Estimated by a model fitted to DFT

surrogate r2SCAN+rVV10 predicts that the Td-WTe<sub>2</sub>(001)/scheelite CaWO<sub>4</sub>(101) interface (remark: this method failed a lab check: work of separation) has a separation work of 0.28 J/m².